A machine-learned model estimated all of the following values to approximate the stated functional; they are not calculations or measurements. Some random noise has been added.

With exchange and correlation described by estimated r2SCAN+rVV10, the relaxed adhesion energy (work per area to split the interface, minimized over which surface keeps the impurity) for Co(0001) in contact with Ta2O5(100) (B-type pentoxide structure) across an interface containing B at a dose of 1.2e15 cm^-2 (remark: this method failed a lab check: a work of adhesion's change between two substrates) is 0.9 J/m2.
For substitutional Pt on the In site in the first coordination shell of the Mn-on-Ga substitution in crystalline InGaZnO4, with Ga and Zn ordered in rows, we find the estimated HSE06 complex binding energy (sum of the two neutral formation energies minus that of the neutral pair) to be about 0.36 eV.
The work of separation (relaxed, with the impurity staying on whichever surface gives the lower energy) that estimated r2SCAN+rVV10 assigns to an interface holding S at an areal density of 2.4 nm^-2 between CuAu(101) and TiSi2(010) (C49 structure) (remark: this method has passed no lab check, and failed one on pairs that react) is 1.5 J/m2.
According to estimated r2SCAN, the interfacial work of separation for an interface holding Mg at an areal density of 8.4 nm^-2 between Ni(001) and YF3(111) (β-YF3 structure) (remark: not checked against measurements) equals 0.8 J/m².
